{"compound": "Pmmn Cu3Ge(100) on P42/mnm MgTa2O6(100)", "method": "ML-r2SCAN+rVV10", "remark": "this method failed a lab check", "ideal work of separation [J/m^2]": 0.63}
{"compound": "rhombohedral Sb (01-15) on an orthorhombic GeSe (100) substrate", "method": "ML-r2SCAN+rVV10", "remark": "this method failed a lab check", "ideal work of separation [J/m^2]": 0.38}
{"compound": "hexagonal NbB2 (10-11) on a cubic BeSe (100) substrate", "method": "ML-r2SCAN+rVV10", "remark": "this method failed a lab check", "ideal work of separation [J/m^2]": 1.11}
{"compound": "orthorhombic Ba5Sb4 (100) on a monoclinic TaON (111) substrate", "method": "ML-r2SCAN+rVV10", "remark": "this method failed a lab check", "ideal work of separation [J/m^2]": 1.17}
{"compound": "rhombohedral Ni3S2 (10-11) on a TiSi2-type RuAl2 (001) substrate", "method": "ML-r2SCAN+rVV10", "remark": "this method failed a lab check", "ideal work of separation [J/m^2]": 2.17}
{"compound": "cubic HoTe (100) on a hexagonal Pd2Si (11-21) substrate", "method": "ML-r2SCAN+rVV10", "remark": "this method failed a lab check", "ideal work of separation [J/m^2]": 1.80}
{"compound": "tetragonal Fe2B (101) on a cubic SrO (100) substrate", "method": "ML-r2SCAN+rVV10", "remark": "this method failed a lab check", "ideal work of separation [J/m^2]": 1.21}
{"compound": "hexagonal ZnS (0001)A [4H polytype] on a trigonal CaMg2Bi2 (0001) substrate", "method": "ML-r2SCAN+rVV10", "remark": "this method failed a lab check", "ideal work of separation [J/m^2]": 0.84}
{"compound": "Fd-3m Si(100) on Pna21 BiInO3(110)", "method": "ML-r2SCAN+rVV10", "remark": "this method failed a lab check", "ideal work of separation [J/m^2]": 2.04}
{"compound": "fcc Al (111) on a cubic BaO (100) substrate, lattice match 2", "method": "ML-r2SCAN+rVV10", "remark": "this method failed a lab check", "ideal work of separation [J/m^2]": 0.89}
{"compound": "rhombohedral TlBiS2 (01-12) on a tetragonal CuInS2 (110) substrate", "method": "ML-r2SCAN+rVV10", "remark": "this method failed a lab check", "ideal work of separation [J/m^2]": 0.63}
{"compound": "cubic TiN (100) on a stannite Ag2ZnSnS4 (001) substrate, lattice match 2", "method": "ML-r2SCAN+rVV10", "remark": "this method failed a lab check", "ideal work of separation [J/m^2]": 0.87}
{"compound": "R-3m Bi4Se3(0001) on Fm-3m SrS(100)", "method": "ML-r2SCAN+rVV10", "remark": "this method failed a lab check", "ideal work of separation [J/m^2]": 0.34}
{"compound": "tetragonal GeO2 (100) on a cubic Bi2Sn2O7 (110) substrate", "method": "ML-r2SCAN+rVV10", "remark": "this method failed a lab check", "ideal work of separation [J/m^2]": 0.70}
{"compound": "cubic FeCo (110) on a double perovskite Ca3WO6 (001) substrate", "method": "ML-r2SCAN+rVV10", "remark": "this method failed a lab check", "ideal work of separation [J/m^2]": 1.53}
{"compound": "R-3m Bi2Te2S(0001) on I-42d CaGeN2(001)", "method": "ML-r2SCAN+rVV10", "remark": "this method failed a lab check", "ideal work of separation [J/m^2]": 0.55}